Surrogate-model predictions

Formula & Case & Theory & Remark & Ε(+1/0) above the valence band maximum [eV] \\
\hline
Hf0.5Zr0.5O2 in hafnia's polar orthorhombic form, with Hf and Zr in alternate (001) planes & Ge-on-Hf substitution directly beside Al at a site normally held by Zr & ML-HSE06 & shallow levels aren't counted & 0.81 \\